Estimated by a model fitted to DFT

One Ag atom in place of a host Zn atom as a nearest neighbour of an extra Cr atom between lattice sites in wurtzite ZnO in P63mc was studied in ML-estimated HSE06, where its pair binding energy at total charge +2 equals 1.49 eV. Within estimated HSE06, a single In atom replacing Zr and the Mg_Zr substitutional defect on neighbouring sites in monoclinic ZrO2 in P21/c is found to have a binding energy (positive if they attract) (Fermi level at the conduction band's bottom) of -0.26 eV. A complex of the Be_Si substitutional defect and the Li interstitial at nearest-neighbour separation in 4H-SiC was studied in surrogate HSE06, where its energy lowering upon pairing, Be_Si(-1) + Li_i(+1) → Be_Si–Li_i(0) equals 1.46 eV. A complex of a nickel atom occupying a hafnium site and tantalum replacing a hafnium atom in baddeleyite-type HfO2 was studied in ML-predicted HSE06, where its energy lowering upon pairing, Ni_Hf(-2) + Ta_Hf(+1) → Ni_Hf–Ta_Hf(-1) equals 0.61 eV. A single Cr interstitial paired with N on the Si sublattice at nearest-neighbour distance in diamond cubic Si in Fd-3m was studied in estimated HSE06, where its binding energy (positive if they attract) (Fermi level at the valence band's top) equals 0.72 eV. Within ML-estimated HSE06, Hf on the Al sublattice immediately neighbouring substitutional Li on the Al site in alpha-Al2O3 in R-3c is found to have a binding energy associated with Hf_Al(+1) + Li_Al(-1) → Hf_Al–Li_Al(0) of 0.96 eV. Within ML-estimated HSE06, Te on the P site beside Mn at a Ga site in zinc-blende GaP is found to have a binding energy with the Fermi level at the valence band's top of 0.39 eV. Within surrogate HSE06, a complex of a C_O substitution and tellurium in place of one oxygen atom in rutile SnO2 in P42/mnm is found to have a binding energy with pair and constituents neutral of 1.58 eV. The F_S-F_i complex in zinc-blende ZnS was studied in estimated HSE06, where its charge-conserving binding energy for F_S(-1) + F_i(-1) → F_S–F_i(-2) equals 0.31 eV. Within ML-predicted HSE06, B occupying one Si site paired with a single C atom replacing Si at nearest-neighbour distance in β-Si3N4 is found to have a binding energy (positive if they attract) (B_Si(0) + C_Si(+1) → B_Si–C_Si(+1)) of 0.91 eV. An As atom occupying a N site next to F at a N site in Si2N2O in Cmc21 was studied in ML-HSE06, where its binding energy (positive if they attract) (As_N(0) + F_N(+2) → As_N–F_N(+2)) equals 0.51 eV. Nitrogen replacing a germanium atom next to strontium substituting for germanium in germanium was studied in ML-HSE06, where its binding energy (positive if they attract) (N_Ge(+1) + Sr_Ge(0) → N_Ge–Sr_Ge(+1)) equals 1.99 eV. Within surrogate HSE06, the Mg-on-B substitution adjacent to the B monovacancy in cubic BN is found to have a complex binding energy for total charge -1 of 1.22 eV. A complex of carbon replacing an arsenic atom and fluorine in place of one arsenic atom in zinc-blende GaAs in F-43m was studied in surrogate HSE06, where its binding energy (Fermi level at mid-gap) equals 0.63 eV. The first-neighbour pair formed by the Si_La substitutional defect and Li on the La sublattice in rhombohedral LaAlO3 was studied in ML-estimated HSE06, where its pair binding energy (Li_La(+1) + Si_La(+1) → Li_La–Si_La(+2)) equals 0.81 eV. Within estimated HSE06, Sn on Ga's site next to interstitial Fe in monoclinic Ga2O3 is found to have a neutral-state association energy of 0.01 eV. Within ML-predicted HSE06, the first-neighbour pair formed by a single Ta atom replacing W and a single Sc atom replacing W in 2H-WSe2 is found to have a complex binding energy, Sc_W(-2) + Ta_W(-1) → Sc_W–Ta_W(-3) of -0.93 eV. Within ML-HSE06, the 1NN complex of the In_C substitutional defect with Cu substituting for C in diamond (C) is found to have a pair binding energy at total charge +1 of 5.19 eV. Within estimated HSE06, a nearest-neighbor pair of a titanium atom occupying a calcium site and phosphorus in place of one calcium atom in CaF2 in Fm-3m is found to have a complex binding energy for total charge +1 of 1.26 eV. Within surrogate HSE06, a complex of Te in place of one As atom and a vacancy on the As site in zinc-blende BAs is found to have a pair binding energy (Te_As(+1) + v_As(0) → Te_As–v_As(+1)) of 0.43 eV. Within ML-HSE06, a single Be interstitial paired with the Hf vacancy at nearest-neighbour distance in Hf0.5Zr0.5O2 in hafnia's polar orthorhombic form, with Hf and Zr in alternate (001) planes is found to have a binding energy when E_F lies at the conduction band's bottom of 0.93 eV. Chlorine replacing an oxygen atom paired with hafnium replacing a lanthanum atom in hexagonal La2O3 was studied in surrogate HSE06, where its binding energy of the 0 complex equals 0.78 eV. Within surrogate HSE06 hybrid DFT, La on In's site next to interstitial vanadium (V, which isn't a vacancy) in zinc-blende InP in F-43m is found to have a binding energy ((La<sub>In</sub>-vanadium<sub>i</sub>)<sup>••</sup> formed from La<sub>In</sub><sup>×</sup> + vanadium<sub>i</sub><sup>••</sup>, > 0 is attractive) of 0.23 eV. Within ML-predicted HSE06, a nearest-neighbor pair of C substituting for In and Ag substituting for In in bixbyite In2O3 is found to have a binding energy of the +1 complex of 1.1 eV.